Estimates, from a fitted model

For each compound: ML-estimated volume per atom [Å³]; ML-estimated temperature of fusion [K]
Ag₂Cs₂GdSe₄, 30.9, 1243
Bi₂FeLa₆, 32.1, 1328
SrH₈C₂S₂Br₂O₄, 14.29, 519
BaCu4SnP4O17, 12.32, 1437
Ba₂BNi₂, 23.8, 1122
C₂H₇Sc₇As₂ICl, 14.44, 1455
RhCr₅, 12.55, 1767
Eu2Sc2TaVO11, 12.64, 2073
Na₂.₈Er₀.₉₆Ta₀.₀₄Cl₆, 25.4, 872
ordered Cs₀.₅K₀.₅H₂SNO₃, 13.77, 631
CuInRbP₂O₈, 13.69, 1414
NdSiCRh₂, 15.26, 1894
O₄H₄BrF, 11.09, 313
N₂H₁₀AsO₄F, 8.94, 447
Cs2Re2.95Rh0.05H3C3S4O6, 18.55, 762
Sr2CuGaN3.89F2.11, 13.64, 1238